Calculated results with some random noise added

Formula  Space group  Case  Method  Remark  Binding energy of the pair in charge state -3 [eV]
monoclinic HfO2  P21/c  Sr on Hf's site next to interstitial F  approximate HSE06  Sr_Hf–F_i can rearrange into a lower defect; F_i can rearrange into a lower defect  0.24